# Learned estimates of DFT results for materials that may not exist (not first-principles results)

According to ML-r2SCAN+U shifted to the HSE06 gap, Lu6CrFe2B2O13 (Fm-3m, no. 225) has a Abbe number of 16.2. At the ML-r2SCAN shifted to the HSE06 gap level, K6Si10O23 (Amm2, no. 38) shows a Abbe number of 77. At the ML-r2SCAN shifted to the HSE06 gap level, Mg3InGaO6 (R3m, no. 160) shows a Abbe number of 35.1. According to ML-r2SCAN shifted to the HSE06 gap, LiHgTa2O6F (Imma, no. 74) has a Abbe number of 27.9. According to ML-r2SCAN+rVV10 shifted to the HSE06 gap, C13H16ClNiTa3O3 (P-1, no. 2) has a Abbe number of 15.2. According to ML-r2SCAN+rVV10 shifted to the HSE06 gap, C4H16NiN11O3 (C2/c) has a Abbe number of 33.8. According to ML-r2SCAN shifted to the HSE06 gap, HfSn(VO4)2 (C2/m) has a Abbe number of 13.0. At the ML-r2SCAN+rVV10 shifted to the HSE06 gap level, LaScH2F4 (I-4c2, no. 120) shows a Abbe number of 39.4. According to ML-r2SCAN shifted to the HSE06 gap, Ba3Ca3Ta4Cd2O18 (R3m, no. 160) has a Abbe number of 33.1. At the ML-r2SCAN+U shifted to the HSE06 gap level, Ti2MnFe6IrO14 (P-1) shows a Abbe number of 8.6. At the ML-r2SCAN+rVV10 shifted to the HSE06 gap level, Ti4H8Cd3N6O10S2 (P21/c) shows a Abbe number of 17.1. According to ML-r2SCAN shifted to the HSE06 gap, CdZn(SCN)4 (I-4) has a Abbe number of 23.4. At the ML-r2SCAN+rVV10 shifted to the HSE06 gap level, Ca2BiAlS5 (Pnma) shows a Abbe number of 11.9. According to ML-r2SCAN shifted to the HSE06 gap, LiMg14AlO16 (Pmmm, no. 47) has a Abbe number of 73. At the ML-r2SCAN+rVV10 shifted to the HSE06 gap level, Rb8H3I3BrF (P3m1, no. 156) shows a Abbe number of 26.6. At the ML-r2SCAN+rVV10 shifted to the HSE06 gap level, C8F12ZnN10O2 (Cc, no. 9) shows a Abbe number of 37.8. At the ML-r2SCAN+rVV10 shifted to the HSE06 gap level, C8H12ClO5PS2 (P2_1/m, no. 11) shows a Abbe number of 26.7. At the ML-r2SCAN+rVV10 shifted to the HSE06 gap level, Tl2Sn6RuF18 (R32, no. 155) shows a Abbe number of 22.0. According to ML-r2SCAN+rVV10 shifted to the HSE06 gap, RbAg3I3Br (P-4m2, no. 115) has a Abbe number of 15.3. According to ML-r2SCAN shifted to the HSE06 gap, Y2Ge2Te7 (P4_32_12, no. 96) has a Abbe number of 6.5. At the ML-r2SCAN+rVV10 shifted to the HSE06 gap level, C2H10AlN (P2_1/c, no. 14) shows a Abbe number of 49.5. At the ML-r2SCAN+rVV10 shifted to the HSE06 gap level, Ge7H12ClNO6 (P-1, no. 2) shows a Abbe number of 25.4. According to ML-r2SCAN+rVV10 shifted to the HSE06 gap, C10H8CdClN3S (P-1, no. 2) has a Abbe number of 16.8. At the ML-r2SCAN shifted to the HSE06 gap level, YGa2BO6 (C2/c, no. 15) shows a Abbe number of 52.2.